ML-r²SCAN gives orthorhombic Ag$_{4}$CoF$_{5}$ in Immm a binding energy per atom relative to free atoms (SOC included) of 3.36 eV atom⁻¹. ML-r²SCAN gives rhombohedral La$_{4}$ZnGaP$_{6}$Rh$_{8}$ in R$\bar{3}$m a binding energy per atom relative to free atoms (SOC included) of 5.22 eV atom⁻¹. ML-r²SCAN gives LaIrAl4Au2 in P4/mmm a binding energy per atom relative to free atoms (SOC included) of 4.80 eV atom⁻¹. ML-r²SCAN predicts that Ta3Si3NiBi4 in P3 has a binding energy per atom relative to free atoms (SOC included) of 4.52 eV atom⁻¹. ML-r²SCAN predicts that Ba5Ni2Au2 in Cmce has a binding energy per atom relative to free atoms (SOC included) of 3.23 eV atom⁻¹. ML-r²SCAN predicts that MgRh3 in Imm2 has a binding energy per atom relative to free atoms (SOC included) of 4.67 eV atom⁻¹. ML-r²SCAN gives tetragonal La$_{2}$CdNi$_{3}$Sb$_{4}$ in P$\bar{4}$m2 a binding energy per atom relative to free atoms (SOC included) of 3.91 eV atom⁻¹. ML-r²SCAN predicts that Y2TiIr4O3 in P-4m2 has a binding energy per atom relative to free atoms (SOC included) of 6.55 eV atom⁻¹.